Estimated by a model fitted to DFT

1. Pnnm CrB4(101) on Pm-3m VRh3(100): surrogate r2SCAN+rVV10 work of separation (WoS) 5.1 J m⁻²
2. orthorhombic SrSn(010)/hexagonal Mg(10$\bar{1}$0) stack: surrogate r2SCAN+rVV10 work of separation (WoS) 1 J m⁻²
3. trigonal PtSe$_{2}$(0001)/cubic ScPtSb(100) stack: surrogate r2SCAN+rVV10 (remark: this method failed a lab check: work of separation) work of separation (WoS) 0.8 J m⁻²
4. cubic Pd$_{3}$Sn(111)/hexagonal Ta$_{2}$GaC(0001) stack: surrogate r2SCAN+rVV10 work of separation (WoS) 4.3 J m⁻²
5. rock-salt InTe(111)/rock-salt KF(100) stack: surrogate r2SCAN+rVV10 (remark: this method failed a lab check: work of separation) work of separation (WoS) 0.2 J m⁻²
6. antifluorite Rh$_{2}$P(111)/β-Mn-type Mo$_{3}$Al$_{2}$C(110) stack: surrogate r2SCAN+rVV10 work of separation (WoS) 3.8 J m⁻²
7. cubic VN(100)/tetragonal Y$_{2}$BiO$_{2}$(001) stack: surrogate r2SCAN+rVV10 work of separation (WoS) 2.1 J m⁻²
8. L12 NbRh$_{3}$(100)/α-Ti$_{3}$AlC$_{2}$(0001) stack: surrogate r2SCAN+rVV10 work of separation (WoS) 5.7 J m⁻²
9. monoclinic Pt$_{6}$Si$_{5}$(001)/fcc Ag(110) stack: surrogate r2SCAN+rVV10 work of separation (WoS) 2.3 J m⁻²
10. rock-salt TbAs(100)/hexagonal GdInO$_{3}$(10$\bar{1}$0) stack: surrogate r2SCAN+rVV10 (remark: this method failed a lab check: work of separation) work of separation (WoS) 1.1 J m⁻²
11. fcc Ag(100)/fcc Rh(110) stack: surrogate r2SCAN+rVV10 work of separation (WoS) 3 J m⁻²
12. Pm-3m PrMg(100) on P63/mmc Ti(10-11): surrogate r2SCAN+rVV10 work of separation (WoS) 2.6 J m⁻²
13. Fm-3m Ca(111) on P-62m Pd2Si(0001): surrogate r2SCAN+rVV10 work of separation (WoS) 3 J m⁻²
14. antiperovskite Ti$_{3}$InN(110)/tetragonal W$_{5}$Si$_{3}$(110) stack: surrogate r2SCAN+rVV10 work of separation (WoS) 4.4 J m⁻²
15. Pbcn MgNb2O6(100) on Cmcm MgTi2O5(001): surrogate r2SCAN+rVV10 work of separation (WoS) 1.7 J m⁻²
16. R-3m KNdS2(10-14) on P4/nmm CaHI(001): surrogate r2SCAN+rVV10 work of separation (WoS) 0.2 J m⁻²